Surrogate-model predictions

SiC [F-43m], Ca migration by the vacancy mechanism, 3C, on Si's site, paired with a vacancy of Si, charge +2 | ML-estimated r²SCAN | migration barrier: 5.48 eV